Values estimated by a neural network for real and hypothetical materials (not calculations)

[ML-DFT-r2SCAN] Cu8SiAu2 (#12), (Au_Si + Si_Au) defect complex, charge: 0: formation energy of a close antisite pair = -0.10 eV
[ML-DFT-r2SCAN] Ga2ZnSc2 (#127), (Sc_Ga + Ga_Sc) defect complex, charge: 0: formation energy of a close antisite pair = 2.62 eV